Rough figures, taken from calculations and perturbed at random.

With exchange and correlation described by approximate PBE0, the (+2/0) transition level above the valence band for the F$_\text{i}$–Ge$_\text{Zr}$ pair in monoclinic ZrO$_2$ (P2$_1$/c) (remark: Ge_Zr–F_i(+2) can rearrange into a lower defect; Ge_Zr–F_i can rearrange into a lower defect; the host may rearrange around Ge_Zr–F_i(+2)) is 0.7 eV.
The approximate r2SCAN (VASP, relaxed) E$_{seg}$ (bulk → site) for S for Si in plane 1 (site 1, with 2 Ti and 3 Si as neighbours) at a contact of amorphous Ti0.33Si0.67 on Si, sample 1 is about -1.4 eV.
The approximate r2SCAN+rVV10 with HSE06 band edges result for the conduction band offset (PtTe$_2$ relative to ZrNI) of a PtTe$_2$/ZrNI heterobilayer is about 0.3 eV.
We consider Sb on Si's site next to interstitial O in zinc-blende SiGe (F-43m, an ordered alloy), for which the approximate DFT-r2SCAN complex binding energy ((Sb$_\text{Si}$-O$_\text{i}$)$^{•}$ from Sb$_\text{Si}^{•}$ + O$_\text{i}^{×}$, energy released on pairing) is about -0.16 eV.
